{"formula": "Mn₄NbCoPd₇Pt", "sg": "P2/m, monoclinic", "case": "(001)-oriented surface", "xc": "ML-RPBE", "adsorption energy of O by RPBE [eV]": 0.32}
{"formula": "Pu₅Fe₁₀Si₆Ge₄", "sg": "Cmc2₁, orthorhombic", "case": "(110)-oriented surface", "xc": "ML-RPBE", "adsorption energy of H by RPBE [eV]": -0.58}
{"formula": "Mn₂Ni₃BIr₁₀Au₄", "sg": "F-43m, cubic", "case": "(111)-oriented surface", "xc": "ML-RPBE", "adsorption energy of H by RPBE [eV]": -0.44}
{"formula": "NiHf₂", "sg": "P4/mmm, tetragonal", "case": "(110)-oriented surface", "xc": "ML-r2SCAN meta-GGA", "adsorption energy of F by r2SCAN [eV]": -2.80}
{"formula": "AlSn", "sg": "C2/m", "case": "(11-1) surface", "xc": "an ML model of the study of adsorption in HSE06+D4 (starting from r2SCAN+rVV10's structures)", "adsorption energy of O by HSE06+D4 [eV]": -1.15}
{"formula": "Ba₂CuTeO₆", "sg": "C2/m, monoclinic", "case": "(30-1)-oriented surface", "xc": "an ML model of the study of adsorption in HSE06 (starting from r2SCAN's structures)", "adsorption energy of NH3 by HSE06 [eV]": -0.98}
{"formula": "Cr₄CN₃", "sg": "P-4m2, tetragonal", "case": "(112)-oriented surface", "xc": "an ML model of the study of adsorption in HSE06+D4 (starting from r2SCAN's structures)", "adsorption energy of S by HSE06+D4 [eV]": -1.98}
{"formula": "Zr₉Sc₂Se₆S₇", "sg": "P4mm, tetragonal", "case": "(001)-oriented surface", "xc": "ML-RPBE", "adsorption energy of N by RPBE [eV]": 0.63}
{"formula": "Ga₃Ni₄Ge₄Mo₂", "sg": "P6₃/mmc, hexagonal", "case": "(10-12)-oriented surface", "xc": "ML-BEEF-vdW, on RPBE's structures", "adsorption energy of N by BEEF-vdW [eV]": -0.12}
{"formula": "Ti3Sb3C2", "sg": "R-3m", "case": "(0001) surface", "xc": "ML-RPBE", "adsorption energy of H by RPBE [eV]": 0.58}
{"formula": "K₃Mg₅Tl₂Ag₂Pt₃", "sg": "R-3m, rhombohedral", "case": "(10-14)-oriented surface", "xc": "an ML model of the study of adsorption in HSE06+D4 (starting from r2SCAN's structures)", "adsorption energy of H by HSE06+D4 [eV]": -0.52}
{"formula": "Sc₃NbTa₄C₈", "sg": "R-3m, rhombohedral", "case": "(20-25)-oriented surface", "xc": "ML-RPBE", "adsorption energy of O by RPBE [eV]": 0.15}
{"formula": "ordered Hg₀.₇₅Mg₀.₂₅Te", "sg": "P-43m, cubic", "case": "(100)-oriented surface", "xc": "ML-RPBE", "adsorption energy of OH by RPBE [eV]": 1.10}
{"formula": "ScTaCo₂Bi₂", "sg": "Pmn2₁, orthorhombic", "case": "(211)-oriented surface", "xc": "ML-RPBE", "adsorption energy of CO by RPBE [eV]": -2.25}
{"formula": "W3B4", "sg": "Immm", "case": "(011) surface", "xc": "ML-RPBE", "adsorption energy of C by RPBE [eV]": 1.78}
{"formula": "YFe₂CP", "sg": "Cmcm, orthorhombic", "case": "(010)-oriented surface", "xc": "ML-RPBE", "adsorption energy of CO by RPBE [eV]": -1.71}
{"formula": "La3Zn4Sn4", "sg": "C2/m", "case": "(010) surface", "xc": "ML-RPBE", "adsorption energy of OH by RPBE [eV]": -1.58}
{"formula": "Ca₃La₃Cu₃Ge₂Te₈Se₅", "sg": "Pmm2, orthorhombic", "case": "(012)-oriented surface", "xc": "an ML model of the study of adsorption in HSE06+D4 (starting from r2SCAN's structures)", "adsorption energy of S by HSE06+D4 [eV]": -0.58}
{"formula": "Ir₂Pt", "sg": "P4₂/n, tetragonal", "case": "(110)-oriented surface", "xc": "ML-RPBE", "adsorption energy of O by RPBE [eV]": 0.77}
{"formula": "YbMgGe", "sg": "Pnma, orthorhombic", "case": "(001)-oriented surface", "xc": "ML-r2SCAN meta-GGA", "adsorption energy of CO by r2SCAN [eV]": -1.42}
{"formula": "Y₂Mo₄O₁₅", "sg": "P2₁/c, monoclinic", "case": "(100)-oriented surface", "xc": "an ML model of the study of adsorption in HSE06+D4 (starting from r2SCAN's structures)", "adsorption energy of H by HSE06+D4 [eV]": -0.16}
{"formula": "Ag₂S₂O₅", "sg": "P1, triclinic", "case": "(100)-oriented surface", "xc": "an ML model of the study of adsorption in HSE06+D4 (starting from r2SCAN's structures)", "adsorption energy of NH3 by HSE06+D4 [eV]": -1.07}
{"formula": "Lu₂ZnMnO₆", "sg": "P2₁/c, monoclinic", "case": "(111)-oriented surface", "xc": "ML-r2SCAN meta-GGA", "adsorption energy of O by r2SCAN [eV]": 1.82}
{"formula": "Pd₅Cu₅Au₂", "sg": "C2/m, monoclinic", "case": "(11-1)-oriented surface", "xc": "an ML model of the study of adsorption in HSE06 (starting from r2SCAN's structures)", "adsorption energy of S by HSE06 [eV]": -1.29}
{"formula": "Sc₆MoS₁₂", "sg": "R-3, rhombohedral", "case": "(11-29)-oriented surface", "xc": "ML-RPBE", "adsorption energy of O by RPBE [eV]": 0.84}
{"formula": "AlIr₇", "sg": "Fm-3m, cubic", "case": "(111)-oriented surface", "xc": "ML-r2SCAN meta-GGA", "adsorption energy of S by r2SCAN [eV]": -2.24}
{"formula": "LuBi7Sb8O32", "sg": "C2", "case": "(10-1) surface", "xc": "ML-RPBE", "adsorption energy of S by RPBE [eV]": 0.55}
{"formula": "Ti2WO6", "sg": "P-31m", "case": "(10-10) surface", "xc": "ML-RPBE", "adsorption energy of H by RPBE [eV]": -0.22}
{"formula": "ZnFe₂(SeO₄)₄", "sg": "P-1, triclinic", "case": "(001)-oriented surface", "xc": "ML-r2SCAN meta-GGA", "adsorption energy of NH3 by r2SCAN [eV]": -1.38}
{"formula": "Cr₄In₈Ge₃Se₂₄", "sg": "F-43m, cubic", "case": "(100)-oriented surface", "xc": "ML-r2SCAN meta-GGA", "adsorption energy of NH2 by r2SCAN [eV]": 0.20}
{"formula": "Pd3PtIn2Te6", "sg": "P-3m1", "case": "(12-32) surface", "xc": "ML-r2SCAN meta-GGA", "adsorption energy of OH by r2SCAN [eV]": 0.30}
{"formula": "Zr₁₄Os₃Ir₁₅", "sg": "P1, triclinic", "case": "(001)-oriented surface", "xc": "an ML model of the study of adsorption in HSE06 (starting from r2SCAN's structures)", "adsorption energy of H by HSE06 [eV]": -1.05}